Approximate values from a learned model for materials that may not exist.

compound, symmetry, system, method, remark, result
cubic Ca(100) grown on tetragonal Ba4Sb2O(001), -, -, ML-r²SCAN+rVV10, this method failed a lab check, work per unit area to separate the interface into two free surfaces 0.59 J m-2
Hf2CaO5, C2/m, "V_O, in the growth that favours it most", ML-r²SCAN with HSE06 band edges, further charges may be stable, formation energy with the Fermi level at midgap -1.47 eV
Al4B9, R-3m, -, ML-DFT (r2SCAN), -, ρ(300 K) 9.7 μΩ·cm
KNbO3/SrTi0.75Ge0.25O3 on Ba0.5Pb0.5TiO3(001), -, -, an ML model of a dielectric-dependent hybrid + spin-orbit coupling, this method failed a lab check, Ev(KNbO3) - Ev(SrTi0.75Ge0.25O3) -0.16 eV
amorphous Si51Sr20Ba17Mo12 oxynitride with 43% N, -, -, ML-r²SCAN with HSE06's shift, a learned potential made the glass; this method failed a lab check, predicted Tauc band gap 3.56 eV
HfSe8O18, C2/c, -, ML-DFT (r2SCAN), -, CBM effective mass 3.4 m0
Pd2PtMg6, C2/c, -, ML-DFT (r2SCAN), -, predicted E_gap 0.00 eV
Cd0.125Mg0.875Se/AlAs0.125Sb0.875 on InAs(110), -, -, ML-HSE06 + spin-orbit coupling, this method failed a lab check, Ev(Cd0.125Mg0.875Se) - Ev(AlAs0.125Sb0.875) -2.01 eV
RhAl8Sc4La14, P4mm, -, ML-DFT (r2SCAN), -, G 25.8 GPa
junction between Al0.6875In0.3125As and Al0.1875In0.8125As grown on AlP0.25Sb0.75(001), -, -, ML-HSE06 + spin-orbit coupling, this method failed a lab check, Ec(In0.8125Al0.1875As) - Ec(In0.3125Al0.6875As) -0.65 eV
In2Ag2Al, P4/mbm, (310) surface, ML-DFT (r2SCAN), -, WF 4.16 eV
amorphous Na35Ga35Ta30 oxynitride with 5% N, -, -, ML-r²SCAN+rVV10, a learned potential made the glass, formation energy -2.37 eV atom⁻¹
Bi11Cu4Ca6Sr, Imm2, -, ML-hybrid DFT (HSE06), -, predicted E_gap 0.00 eV
PbGaCa2N, P21/m, -, ML-DFT (r2SCAN), -, ρ(300 K) 69 μΩ·cm
TbRb5O4(103) surface, Pmmn, -, ML-DFT (r2SCAN), -, surface formation energy 0.33 J m-2
I4/mmm Th2N2Te(101) on Fm-3m K2O(111), -, -, ML-r²SCAN+rVV10, this method failed a lab check, work per unit area to separate the interface into two free surfaces 1.13 J m-2
RbAg3Ta2W2O12, R-3m, -, ML-DFT (r2SCAN), -, predicted E_gap 0.00 eV
GaP/Hg0.1875Zn0.8125S on In0.0625Al0.8125Ga0.125As0.9375Sb0.0625(001), -, -, ML-HSE06 + spin-orbit coupling, this method failed a lab check, Ev(GaP) - Ev(Hg0.1875Zn0.8125S) 0.80 eV
AgTmSe2, P212121, "single Tm ↔ Se site swap, charge: 0", ML-DFT (r2SCAN), -, energy required to interchange two atoms on nearby lattice sites 7.17 eV
junction between Cd0.625Zn0.375S and In0.125Ga0.875As0.6875Sb0.3125 grown on Si0.34375Ge0.65625(001), -, -, ML-HSE06 + spin-orbit coupling, this method failed a lab check, Ec(In0.125Ga0.875As0.6875Sb0.3125) - Ec(Zn0.375Cd0.625S) 0.29 eV
BiCa2I, Immm, -, ML-r²SCAN+rVV10, without LO-TO splitting, ω_max(Γ) 200 cm^-1
film of Al(111) on VN(001) (rock salt structure), -, -, ML-r²SCAN+rVV10, this method failed a lab check, reversible work per unit area to separate the interface into two free surfaces 1.45 J m-2
"amorphous Si–Sb–Se (26 at.% Si, 16 at.% Sb and 58 at.% Se)", -, -, ML-r²SCAN+D3, a learned potential made the glass, formation energy -0.29 eV atom⁻¹
"NbN on Si(001), with segregated Ir", -, -, ML-DFT (r2SCAN), -, areal energy density of the interface 0.26 J m-2
film of Sb(0001) on Sr-terminated SrZrO3(010) (orthorhombic perovskite structure), -, -, ML-r²SCAN+rVV10, this method failed a lab check, reversible work per unit area to separate the interface into two free surfaces 0.35 J m-2
Fe2Rh2Ba2B(20-1) surface, C2/m, -, ML-DFT (r2SCAN), -, surface formation energy 0.65 J m-2
ScAgSe2, P-3m1, Zr_Sc, ML-DD-RSH-CAM, further charges may be stable, donor level (+1/0) above Ev 1.46 eV
tetragonal AlInAs2(100) [zincblende (110)] grown on cubic Na2Se(111), -, -, ML-r²SCAN+rVV10, this method failed a lab check, work per unit area to separate the interface into two free surfaces 0.28 J m-2
film of CuAu(101) on GaN(10−10) (wurtzite structure), -, -, ML-r²SCAN+rVV10 with HSE06 band edges, -, ΦBn 1.58 eV
Cr3W deposited on a-Al2O3, -, -, ML-DFT (r2SCAN), a learned potential made the glass, unrelaxed Wad 2.58 J m-2
Y2C, R-3m, (01-12) surface, ML-DFT-PBEsol, -, surface formation energy 1.05 J m-2
FeSrSTe, P63/m, -, ML-DFT (r2SCAN), -, formation energy per atom -1.25 eV atom⁻¹